Rough figures, taken from calculations and perturbed at random.

We consider the Cm B₄C(010)/P4̄m2 InGaSb₂(100) [zincblende (110)] interface, for which the approximate r2SCAN+rVV10 with HSE06 band edges valence band offset ΔEv (positive if lower in InGaSb₂) is -1.95 eV.
If you need the valence band offset ΔEv (positive if lower in CaSnO₃) for the P3₁21 GaPO₄(0001)/R3̄ CaSnO₃(0001) interface, approximate r2SCAN+rVV10 with HSE06 band edges gives about -0.72 eV.
For the Fm3̄m Cs₂SnCl₆(111)/P6₃/mmc GaSe(0001) interface, approximate r2SCAN+rVV10 with HSE06 band edges gives the valence band offset ΔEv (positive if lower in GaSe) as -2.83 eV.
For the valence band offset ΔEv (positive if lower in Si₂N₂O) for Pnma Sr2Sn(100) on Cmc21 Si2N2O(110), the approximate r2SCAN+rVV10 with HSE06 band edges value is about 3.67 eV.
Next is Pm-3m BaZrO3(110) on Pnma LaInO3(001), where approximate r2SCAN+rVV10 with HSE06 band edges puts the valence band offset ΔEv (positive if lower in LaInO₃) at about -0.3 eV.
At the approximate r2SCAN+rVV10 with HSE06 band edges level, the valence band offset ΔEv (positive if lower in MgB₄) for the Cmcm SnSe(010)/Pnma MgB₄(001) interface is -0.4 eV.
Approximate r2SCAN+rVV10 with HSE06 band edges valence band offset ΔEv (positive if lower in GaN) for the F4̄3m SiC(110)/F4̄3m GaN(110) interface: 0.42 eV.
[approximate r2SCAN+rVV10 with HSE06 band edges] The valence band offset ΔEv (positive if lower in ZnSiN₂) for the Cmcm InPO₄(011)/Pna2₁ ZnSiN₂(010) interface is -1.45 eV.
The table lists the approximate r2SCAN+rVV10 with HSE06 band edges valence band offset ΔEv (positive if lower in Bi₄Ge₃O₁₂) for the P4/nmm WO₃(001)/I4̄3d Bi₄Ge₃O₁₂(100) interface as -0.60 eV.
The approximate r2SCAN+rVV10 with HSE06 band edges data give the valence band offset ΔEv (positive if lower in InGaAs₂) for the Immm Na₂PtO₂(011)/P4̄m2 InGaAs₂(100) [zincblende (110)] interface as about 0.12 eV.
